We used a machine-learned model to estimate what the named method would give for every value below; these are not calculations or measurements. Some random noise has been added.

System: the vacancy-dopant cluster Sb3V in diamond cubic Si (Fd-3m) after capturing a single fluorine interstitial; functional: estimated hybrid DFT (HSE06); sequential binding energy (energy with which the preformed neutral cluster holds one further neutral interstitial): 2.6 eV.
The estimated hybrid DFT (HSE06) value of the binding energy Eb (neutral pair from neutral constituents, energy released on pairing) for the S–Hf complex (SO–HfAl) in theta-Al2O3 is -0.99 eV.
With exchange and correlation described by estimated DFT (r2SCAN), the interface segregation energy (referenced to the dopant inside the semiconductor, negative if the best interface site attracts it) for an interface between Sr and Ge(111) containing an interstitial copper atom (remark: an idealized interface) is -1.6 eV.
Note on the Co-Mo pair (Co(Ge)–Moᵢ) in diamond-cubic Ge: binding energy (positive if they attract) (between neutral defects) with estimated hybrid DFT (HSE06) is 2.4 eV.
If you need the work of separation (relaxed separated slabs minus the joined interface, per unit area, with the impurity on its preferred side) for the NiAl(110)/molybdenum disilicide-structured MoSi2(001) interface after the addition of sulfur at an areal density of 3.3 nm^-2 (remark: this method has passed no lab check, and failed one on pairs that react), estimated r²SCAN+rVV10 gives 1.6 J m⁻².
